Calculated results with some random noise added

{"formula": "4H-SiC", "sg": "P63mc", "case": "1NN complex of Ge occupying one Si site with the Ga_Si substitutional defect", "xc": "approximate HSE06", "energy released by the reaction Ga_Si(0) + Ge_Si(0) → Ga_Si–Ge_Si(0) [eV]": 0.54}
{"formula": "α-quartz SiO2", "case": "1NN complex of Sn at a site normally held by Si with substitutional Zr on the Si site", "xc": "approximate HSE06", "neutral complex dissociation energy [eV]": 0.24}
{"formula": "monoclinic ZrO2", "case": "complex of a F atom occupying an O site and Ge replacing a Zr atom", "xc": "approximate HSE06", "binding energy (positive if they attract) (Fermi level at the host's own trapped hole's level) [eV]": 0.02}
{"formula": "monoclinic HfO2", "case": "nearest-neighbor pair of In at a Hf site and F substituting for O", "xc": "approximate HSE06", "binding energy in the neutral charge state [eV]": 5.91}